At the ML-r2SCAN level, rubidium strontium titanium oxide (Rb2SrTi2O6) in No. 139 shows an elastic shear modulus of 39 GPa.
At the ML-r2SCAN level, Zr5FeZn2 intermetallic in No. 55 shows an elastic shear modulus of 38 GPa.
At the ML-r2SCAN level, Ba4SnTe in R3c shows an elastic shear modulus of 9 GPa.
According to ML-r2SCAN, La3ThAlZn8Pt6 in Fm-3m has an elastic shear modulus of 32 GPa.